# A fitted model's guesses for materials that may not exist (not calculations)

Compound & Symmetry & Case & Theory & Result \\
\hline
(1 1 1)-oriented CoAl$_{2}$ surface & Fd$\bar{3}$m, No. 227 & - & ML-DFT (r2SCAN) & E$_{ads}$ of OH (r2SCAN) -1.8 eV \\
(0001)-oriented MgNbNi$_{6}$ surface & P$\bar{6}$m2, No. 187 & - & ML-RPBE & sulfur adsorption energy calculated with the RPBE functional -2.1 eV \\
(0 1 0)-oriented TiTaC surface & Pmn2$_{1}$, No. 31 & - & an ML model of the study of adsorption in HSE06 (starting from r2SCAN's structures) & adsorption energy E$_{ads}$ of CO calculated with the HSE06 hybrid functional -2.9 eV \\
(0 1 0)-oriented Ag$_{2}$FeSnSe$_{4}$ surface & Pmn2$_{1}$, No. 31 & - & ML-RPBE & hydrogen adsorption energy calculated with the RPBE functional 0.9 eV \\
(10$\bar{1}$0)-oriented Zr$_{7}$Ir$_{3}$ surface & P6$_{3}$mc, No. 186 & - & ML-RPBE & chlorine adsorption energy calculated with the RPBE functional -2.8 eV \\
Sc2Ge3 & Immm & (103) surface & ML-RPBE & adsorption energy of OH calculated with the RPBE functional -1.0 eV \\
NiZrO3 & P-1 & (10-1) surface & ML-RPBE & adsorption energy of CH$_{3}$ calculated with the RPBE functional 1.2 eV \\
(2 1 0)-oriented ReFeP surface & Pnma, No. 62 & - & ML-RPBE & adsorption energy of OOH calculated with the RPBE functional 2.8 eV \\
(0 0 1)-oriented GaMo$_{3}$N$_{5}$ surface & Cmcm, No. 63 & - & an ML model of the study of adsorption in HSE06 (starting from r2SCAN's structures) & HSE06 ΔE$_{ads}$(N) 0.8 eV \\
(1 0 0)-oriented Nb$_{12}$V$_{4}$C$_{9}$N$_{5}$ surface & I4/mmm, No. 139 & - & ML-BEEF-vdW, on RPBE's structures & O adsorption energy (BEEF-vdW) -1.0 eV \\
KTi5Te8 & C2/m & (010) surface & ML-RPBE & carbon adsorption energy calculated with the RPBE functional 3.0 eV \\
RhSi & Pnma & (210) surface & an ML model of the study of adsorption in HSE06+D4 (starting from r2SCAN's structures) & energy of adsorption of CO from the D4-corrected HSE06 hybrid functional -1.5 eV \\